Q: What does ML-r2SCAN+rVV10 give for the BaCe2PdS5(1 0 1) surface in I4/mcm?
A: The surface energy σ is 0.83 J m⁻².

Q: What does ML-r2SCAN give for HfPdRhZn in I-4m2?
A: The shear elastic modulus is 70 GPa.

Task: estimate the ML-r2SCAN+rVV10 result for a-Ge–As–Se (37 at.% Ge, 34 at.% As and 29 at.% Se) (remark: a learned potential made the glass).
Answer: Young's modulus (Y) 34.9 GPa

Task: estimate the ML-r2SCAN result for Ca2Ge7O16 in P-4b2.
Answer: optical dielectric constant calculated with r2SCAN 3.21

Task: estimate the ML-r2SCAN+rVV10 with HSE06 band edges result for cubic Sc4C3(100) on top of orthorhombic RbO(011).
Answer: VBO (film relative to the substrate) 2.25 eV

Q: What does ML-r2SCAN give for crystalline Hf3Ta on amorphous Al2O3 with 7 O/nm² between them (remark: a learned potential made the glass)?
A: The unrelaxed interfacial separation energy per unit area is 2.31 J m⁻².

Q: What does ML-r2SCAN give for a neutral Ge vacancy in TiGe3 in C2/c (Ge-rich)?
A: The formation energy E_f is 0.89 eV.

Q: What does ML-r2SCAN+D3 give for a-Si–Sb–S (26 at.% Si, 36 at.% Sb and 38 at.% S) (remark: a learned potential made the glass)?
A: The estimated band gap excluding tail states is 1.58 eV.

Q: What does ML-HSE06 give for Be2N2Ge in Pbcm?
A: The estimated band-gap energy is 1.59 eV.

Q: What does ML-r2SCAN+rVV10 with HSE06 band edges give for cubic MgAl2O4(100) on top of hexagonal CrSi2(10-10), coincidence cell 2?
A: The VBO (film relative to the substrate) is -4.39 eV.

Task: estimate the ML-r2SCAN with HSE06's shift result for a-SiZrAlOx (Si:Zr:Al = 70:17:13) (remark: a learned potential made the glass; this method failed a lab check).
Answer: estimated Tauc-plot optical bandgap 5.93 eV

Task: estimate the ML-r2SCAN result for the point defect V_Pt^{×} in GaPt3Rh2 in R-3m (Pt-rich).
Answer: formation energy E_f 1.23 eV

Task: estimate the ML-r2SCAN+rVV10 result for C5H22B11NSn in Fdd2.
Answer: E_form -0.07 eV/atom

Task: estimate the ML-r2SCAN result for C3Ga3O21Sb4Y3 in R-3m.
Answer: static dielectric constant ε0 16.6

Task: estimate the ML-r2SCAN result for the point defect V_O^{×} in B6Cs2MnO12 in R-3 (O-rich).
Answer: formation energy E_f 3.17 eV

Task: estimate the ML-r2SCAN+rVV10 result for a rhombohedral Pt3Te4(0001)/hexagonal Pt2B(0001) junction (remark: this method failed a lab check).
Answer: work of separation per unit area 1.89 J m⁻²